Estimated by a model fitted to DFT

R-3m TlSbTe2(0001) on Fd-3m Si(100) / surrogate r²SCAN+rVV10 / work of separation 0.68 J/m²